Rough figures, taken from calculations and perturbed at random

4H-SiC, one Mg atom in place of a host Si atom as a nearest neighbour of the Mg-on-Si substitution | approximate HSE06 (remark: Mg_Si–Mg_Si can rearrange into a lower defect) | binding energy (positive if they attract) (between neutral defects) 0.09 eV
wurtzite AlN, O_N-H_i pair | approximate HSE06 | binding energy (positive if they attract) (between neutral defects) 4.04 eV
β-Ga2O3, Be atom occupying a Ga site next to a V_O vacancy | approximate HSE06 | binding energy (positive if they attract) (Be_Ga(-1) + v_O(+2) → Be_Ga–v_O(+1)) 1.57 eV
zinc-blende GaAs, In_Ga-Si_As pair | approximate HSE06 (remark: In_Ga–Si_As(0) may not be converged) | binding energy for all-neutral constituents 0.07 eV
bixbyite Y2O3, substitutional Si on the Y site and Al on the Y sublattice side by side | approximate HSE06 | energy lowering upon pairing, Al_Y(+1) + Si_Y(+1) → Al_Y–Si_Y(+2) 0.92 eV
Cu2O (Pn-3m), Zn_Cu-V_O pair | approximate HSE06 | pair binding energy (Zn_Cu(+1) + v_O(0) → Zn_Cu–v_O(+1)) 0.5 eV
alpha-Al2O3 (R-3c), Zn atom occupying an Al site paired with a H atom at an interstitial site | approximate HSE06 | pair binding energy at total charge +1 0.09 eV
silicon, O interstitial beside a Li interstitial | approximate HSE06 | binding energy (positive if they attract) (between neutral defects) 0.79 eV